| Formula | Space group | System | Functional | Remark | Result |
|---|---|---|---|---|---|
| Ba2Co(OH)6 | P21/c | - | ML-r2SCAN+U shifted to the HSE06 gap | - | direct absorption onset at α = 10 μm⁻¹ 6.44 eV |
| Co₃ZnGa₃ | Pmc2₁, No. 26 | - | ML-r2SCAN meta-GGA | - | maximum atomic magnetic moment μ_max 1.20 μB |
| Y4ZrC4 | R-3m | - | ML-r2SCAN+rVV10 | - | average imaginary part of the interband relative permittivity (800–2500 nm) 14.7 |
| Ni3RuP4 | Pm | - | ML-r2SCAN meta-GGA | - | imaginary part of the relative permittivity at 633 nm 19.8 |
| In₃SbP₄ | P-43m, No. 215 | 300 K | ML-r2SCAN meta-GGA | - | lattice thermal conductivity at a grain size of 100 nm 6.8 W m⁻¹ K⁻¹ |
| ZrSc2V3Mo6 | Cmc21 | - | ML-r2SCAN meta-GGA | - | formation energy with SOC 0.00 eV atom⁻¹ |
| RbIn3Te4 | Cm | - | ML-r2SCAN+rVV10 | - | density ρ 5.13 g/cm³ |
| Fr2NaYbF6 | Fm-3m | - | ML-r2SCAN meta-GGA | - | maximum phonon gap width Δω_max 53 cm-1 |
| ordered Hf₀.₇₅Zr₀.₂₅Nb₂ | R3m, No. 160 | - | ML-r2SCAN meta-GGA | - | ratio of absorption cross-section to particle volume for a small sphere suspended in water at wavelengths of 400 to 700 nm 10.8 μm²/μm³ |
| K₁₆Na₁₆HfO₃(TeO₃)₁₅ | P3, No. 143 | - | ML-HSE06 hybrid DFT | - | predicted Eg (with SOC) 4.14 eV |
| HfAl₂Ni | P4/mmm, No. 123 | - | ML-r2SCAN meta-GGA | - | Debye sound velocity vD 3.56 km s⁻¹ |
| ZnNi5 | P4/mmm | - | ML-r2SCAN meta-GGA | - | plasmonic quality factor −ε1/ε2 at 633 nm 0.63 |
| Sr4Ac | R-3m | - | ML-r2SCAN meta-GGA | - | Debye sound velocity vD 1.62 km s⁻¹ |
| RaSe₂ | I4/mcm, No. 140 | - | ML-r2SCAN+rVV10 | - | total magnetic moment per atom 0.000 μB/atom |
| La₃Cu₃Al | C2/m, No. 12 | - | ML-r2SCAN meta-GGA | - | ε2 at 2 eV excluding the intraband (Drude) term 17.2 |
| ZnTe₀.₁₂₅Se₀.₈₇₅–germanium heterointerface, pseudomorphic on AlAs₀.₀₆₂₅P₀.₉₃₇₅(001) | - | - | ML-HSE06 + SOC | - | predicted bandgap of ZnSe₀.₈₇₅Te₀.₁₂₅ 1.99 eV |
| LaFeHf2N4 | Cmcm | - | ML-r2SCAN meta-GGA | - | imaginary part of the relative permittivity at 633 nm 6.7 |
| interface between ZrGa₂ and beryllium telluride (001) | - | - | ML-r2SCAN with HSE06 band edges | this method failed a lab check | p-type Schottky barrier 0.73 eV |
| AuZnF₅ | C2/c, No. 15 | - | ML-r2SCAN + SOC | - | spin-splitting parameter α of the conduction band 0.0000 eV Å |
| InZr₃F₁₅ | R-3c, No. 167 | - | ML-r2SCAN meta-GGA | - | predicted smallest direct gap including spin–orbit coupling (SOC) 6.41 eV |
| ScTiCrFe₄Rh₁₃ | Cmm2, No. 35 | - | ML-r2SCAN meta-GGA | - | asymptotic Curie temperature -168 K |
| Zr₆Pd₆P₁₇ | I-43m, No. 217 | - | ML-r2SCAN meta-GGA | - | second-order elastic constant C44 56.8 GPa |
| Ca3Mg5Ag | P-62m | - | ML-r2SCAN meta-GGA | - | transverse sound velocity 2.36 km s⁻¹ |
| CdGe₄(AsO₄)₆ | R-3, No. 148 | - | ML-r2SCAN meta-GGA | - | density ρ 4.55 g/cm³ |